A fitted model's guesses for possibly hypothetical materials:

With ML-HSE06, we obtain for Ge$_3$HfNa$_3$O$_{12}$Ta [Cc, monoclinic] (remark: without LO-TO splitting) a highest zone-center phonon of 973 cm-1.

With ML-evGW0, we obtain for Al$_2$Na$_2$S$_3$Se [C2, monoclinic] a predicted band gap of 5.56 eV.

With ML-r²SCAN+rVV10, we obtain for Ni7Si3 [C2/m] a bulk modulus of 234 GPa.

With ML-r²SCAN+rVV10 with HSE06 band edges, we obtain for P4$_2$/mnm TiO$_2$ (110) covered by R$\bar{3}$m KHoS$_2$ (0001) (remark: 4f levels left out) a valence offset (film less substrate) of 2.68 eV.

With ML-r²SCAN, we obtain for the cobalt gallium nitride CoGa$_4$N$_5$ [P$\bar{4}$m2, tetragonal] a predicted band gap of 0.15 eV.

With ML-r²SCAN+rVV10, we obtain for amorphous W19Se81 (remark: a learned potential made the glass) a Young's modulus of 19.8 GPa.

Calculations on tantalum bismuth titanium oxide glass (Bi/(Ta+Bi+Ti) = 0.2, Ti/(Ta+Bi+Ti) = 0.16) with ML-r²SCAN+rVV10 (remark: a learned potential made the glass) yield a density of 7.46 g/cm³.

Calculations on bismuth tantalum hafnium oxide glass (Ta/(Bi+Ta+Hf) = 0.28, Hf/(Bi+Ta+Hf) = 0.18) with ML-r²SCAN (remark: a learned potential made the glass) yield a static dielectric constant of 25.1.

Calculations on AsFeP [P2$_1$2$_1$2$_1$, orthorhombic] with an ML model of a calculation of effective masses (r²SCAN on HSE06's structure, without spin-orbit coupling) yield a mean hole mass of 2.45 mₑ.

Calculations on Bi$_3$NOS$_2$ [C2/m, monoclinic] with ML-r²SCAN yield a static dielectric constant of 61.6.

Calculations on the strontium manganese cobalt oxide SrMn$_4$CoO$_6$ [P$\bar{4}$b2, tetragonal] (at 300 K) with ML-r²SCAN+U yield an isotopically pure lattice thermal conductivity of 4.1 W/(m K).

With ML-r²SCAN+rVV10 with HSE06 band edges, we obtain for Amm2 KNbO3(100) on F-43m GaAs(100), fit 2 a valence offset (film less substrate) of -3.41 eV.

Calculations on Zr–Nb–Cu–B glass (43 at.% Zr, 30 at.% Nb, 18 at.% Cu and 9 at.% B) with ML-r²SCAN (remark: a learned potential made the glass) yield a formation energy of 0.01 eV/atom.

Calculations on the calcium scandium oxide CaSc$_2$O$_4$ [Cmcm, orthorhombic] with ML-HSE06 yield an electronic permittivity of 3.90.

Calculations on the barium copper oxide BaCu$_2$O$_3$ [Fdd2, orthorhombic] with ML-HSE06 yield a predicted band gap of 3.00 eV.

Calculations on zinc aluminum silicon tin oxide glass (Al/(Zn+Al+Si+Sn) = 0.33, Si/(Zn+Al+Si+Sn) = 0.17, Sn/(Zn+Al+Si+Sn) = 0.16) with ML-r²SCAN (remark: a learned potential made the glass) yield a static dielectric constant of 9.9.